At the ML-RPBE level, the Ba2PdZn(0001) surface (R3m) shows an adsorption energy of N by RPBE of -0.14 eV.

At the ML-DFT (r2SCAN) level, the (111) surface of RhIr7 (Fm-3m) shows an adsorption energy of NH3 by r2SCAN of -1.24 eV.

At the ML-RPBE level, the Lu6Ni2Ag3Ir8(100) surface (P4/mbm) shows an adsorption energy of CH3 by RPBE of 0.39 eV.

According to an ML model of the study of adsorption in HSE06 (starting from r²SCAN's structures), the LaAgZnAs2(10-1) surface (P21/m) has an adsorption energy of O by HSE06 of 0.41 eV.

At the ML model of the study of adsorption in HSE06 (starting from r²SCAN's structures) level, the (001) surface of YRh3Sn (I4mm) shows an adsorption energy of H by HSE06 of -0.91 eV.

At the ML-DFT (r2SCAN) level, the Er2SiP(150) surface (Cmcm) shows an adsorption energy of O by r2SCAN of -1.86 eV.

At the ML-DFT (r2SCAN) level, the Co4NiPt3(001) surface (Immm) shows an adsorption energy of O by r2SCAN of 0.51 eV.

At the ML-RPBE level, the (111) surface of Co6FO8 (Fm-3m) shows an adsorption energy of H by RPBE of -1.28 eV.

At the ML-RPBE level, the (100) surface of In3Cu5Ge10As2N20 (I-4) shows an adsorption energy of H by RPBE of -1.21 eV.

At the ML-DFT (r2SCAN) level, the Rb2SrNb6F18(01-12) surface (R-3) shows an adsorption energy of O by r2SCAN of -0.03 eV.

At the ML-RPBE level, the SrHfN2(10-14) surface (R-3m) shows an adsorption energy of O by RPBE of 0.73 eV.

At the ML-DFT (r2SCAN) level, the manganese monoboride(110) surface (I41/amd) shows an adsorption energy of H2O by r2SCAN of -0.59 eV.

According to ML-RPBE, the SrTi8NbGa26AlSe5(001) surface (I4mm) has an adsorption energy of H by RPBE of 0.19 eV.

According to an ML model of the study of adsorption in HSE06+D4 (starting from r²SCAN's structures), the CaMgMn2O5F2(100) surface (Fmm2) has an adsorption energy of H by HSE06+D4 of -2.03 eV.

At the ML-DFT (r2SCAN) level, the CaSc7O4(01-18) surface (R3m) shows an adsorption energy of F by r2SCAN of -3.34 eV.

According to an ML model of the study of adsorption in HSE06+D4 (starting from r²SCAN's structures), the V2Mn3Ga(11-20) surface (P-3m1) has an adsorption energy of O by HSE06+D4 of -2.05 eV.

According to ML-RPBE, the (100) surface of PrCo3Mo6W2 (Cm) has an adsorption energy of O by RPBE of -1.81 eV.

At the ML model of the study of adsorption in HSE06 (starting from r²SCAN's structures) level, the BaCaGa3(010) surface (Cmcm) shows an adsorption energy of H by HSE06 of -0.22 eV.

At the ML model of the study of adsorption in HSE06 (starting from r²SCAN's structures) level, the Y6NiS5(111) surface (C2/m) shows an adsorption energy of OH by HSE06 of -1.94 eV.

At the ML model of the study of adsorption in HSE06 (starting from r²SCAN's structures) level, the Ta3Ru3Si2As(100) surface (C2) shows an adsorption energy of H by HSE06 of -0.85 eV.

According to ML-RPBE, the (100) surface of Ni8PbSi7 (P-1) has an adsorption energy of HCOO by RPBE of -1.25 eV.

According to ML-RPBE, the (100) surface of Mg14SnPb (P4/mmm) has an adsorption energy of OH by RPBE of -1.66 eV.

At the ML-DFT (r2SCAN) level, the mercury(II) sulfide(100) surface (F-43m) shows an adsorption energy of COOH by r2SCAN of 0.47 eV.

According to ML-RPBE, the K3ReN3(010) surface (P21/c) has an adsorption energy of H by RPBE of -0.05 eV.